Output of a DFT surrogate.

At the ML-DFT (r2SCAN) level, Bi<sub>3</sub>MgOs<sub>2</sub> (P-3m1) shows a DOS(E<sub>F</sub>) of 0.539 per eV per atom.
According to ML-r²SCAN+U, FeO<sub>3</sub>Y (Pnma) (at 300 kelvin) has a lattice thermal conductivity (k<sub>L</sub>) of 6.0 W m-1 K-1.
According to ML-DFT (r2SCAN), Al<sub>3</sub>AuW<sub>2</sub> (P4/nmm) has a highest plasma frequency ω<sub>p</sub> in any direction of 4.98 eV.
At the ML-r²SCAN+rVV10 level, BrCu<sub>2</sub>H<sub>3</sub>O<sub>3</sub> (P2<sub>1</sub>/m) shows a highest longitudinal-optic mode frequency at the Brillouin zone centre of 3660 1/cm.